Output of a DFT surrogate

compound & theory & specific interface energy γ$_i$ [J/m2] \\
\hline
IrSi on AlGaAs2(110) & ML-r2SCAN & 1.29 \\
TaAl3 on AlGaN2(000-1) & ML-r2SCAN & 0.48 \\
PtSn$_4$/Ge(111) Schottky contact & ML-r2SCAN & 0.55 \\
Cr on Ga2AsSb(001) & ML-r2SCAN & 1.54 \\
Pt$_2$Ge/InAlP$_2$(001) Schottky contact & ML-r2SCAN & 0.25 \\
LaPb$_3$/GaAs(001) Schottky contact & ML-r2SCAN & -0.05 \\
Ni$_2$B/AlGaN$_2$(000-1) Schottky contact & ML-r2SCAN & 2.29 \\
GdSi$_2$/Ge(111) Schottky contact & ML-r2SCAN & -0.35 \\